- tetragonal SrMg2AlGe (space group I4mm): ML-r²SCAN C12 20 GPa
- orthorhombic MnSiRh5Pb (space group Ibam): ML-r²SCAN C12 142 GPa
- monoclinic Ta2RhS6 (space group C2/m): ML-r2SCAN+rVV10 C12 17 GPa
- GaBi6IrSe12 (space group R-3m): ML-r2SCAN+rVV10 C12 33 GPa
- tetragonal BaCaRu (space group I4mm): ML-r²SCAN C12 13 GPa
- cubic YHg (space group Pm-3m): ML-r²SCAN C12 58 GPa
- monoclinic SrLa3Mn4Si6Mo2 (space group C2/m): ML-r²SCAN C12 47 GPa
- hexagonal Sc3V4IrRu3 (space group P-62m): ML-r²SCAN C12 129 GPa
- AlInCuMo (space group Pm): ML-r²SCAN C12 91 GPa
- tetragonal V2Fe2Pt (space group P4/mbm): ML-r²SCAN C12 127 GPa
- hexagonal Zr3Ni2TiIr3 (space group P-62m): ML-r²SCAN C12 165 GPa
- monoclinic Ta10Al6N (space group P21/m): ML-r²SCAN C12 134 GPa
- orthorhombic SrCoP (space group Cmce): ML-r²SCAN C12 29 GPa
- Ag6TeF12 (space group R-3): ML-r²SCAN C12 57 GPa
- Gd2V2O7 (space group C2/c): ML-r2SCAN+U C12 87 GPa
- orthorhombic Y2Co3Ge5 (space group Ibam): ML-r²SCAN C12 93 GPa